Ba2TeF2 [#139], F_Te | ML-HSE06 (remark: further charges may be stable) | transition level above valence band (+1/0) 2.34 eV
NaAgP2Se4 [#2], P_Na | ML-HSE06 (remark: further charges may be stable) | transition level above valence band (+1/0) 0.75 eV
Ca2MgWO6 [P21/c], interstitial H | ML-HSE06 (remark: further charges may be stable) | transition level above valence band (+1/0) 4.02 eV
AlO3 [#33], Cl_O | ML-HSE06 (remark: further charges may be stable) | transition level above valence band (+1/0) 1.54 eV
Mg2BrCl3 [#166], Ni_Mg | ML-r2SCAN+rVV10 with HSE06 band edges (remark: further charges may be stable) | transition level above valence band (+1/0) 0.68 eV
Ca3HfZr2N6 [#12], C_N | ML-DD-RSH-CAM (remark: further charges may be stable) | transition level above valence band (+1/0) 0.34 eV
Mo2O4(P2O7) [#62], F_O | ML-r2SCAN with HSE06 band edges (remark: further charges may be stable) | transition level above valence band (+1/0) 2.81 eV
SrZrSi2O7 [#14], v_O | ML-DD-RSH-CAM (remark: further charges may be stable) | transition level above valence band (+1/0) 5.38 eV
K2Po [#225], Po_i | ML-HSE06 (remark: further charges may be stable) | transition level above valence band (+1/0) 0.47 eV
CdGeN2 [Pna21], Al on Cd's site | ML-r2SCAN with HSE06 band edges (remark: further charges may be stable) | transition level above valence band (+1/0) 2.23 eV
CaAl2O(BO3)2 [#167], Eu_Ca | ML-HSE06 (remark: further charges may be stable) | transition level above valence band (+1/0) 2.94 eV
SrLaCuS3 [#23], Si_Cu | ML-HSE06 (remark: further charges may be stable) | transition level above valence band (+1/0) 1.87 eV